Sc4AlCu3Ag3Au5 (R3m); ML-r²SCAN; elastic tensor component C12: 101 GPa
RbYSe2 (Cm); ML-r2SCAN+rVV10; transverse contraction ratio: 0.24